# Approximate values from a learned model for materials that may not exist

[ML-r2SCAN+rVV10] amorphous Hf40Si31Al29 oxynitride with 61% N (remark: a learned potential made the glass): density = 6.28 g/cc
[ML-r2SCAN+rVV10] Sr0.57Hf0.43O1.43 glass (remark: a learned potential made the glass): density = 6.39 g/cc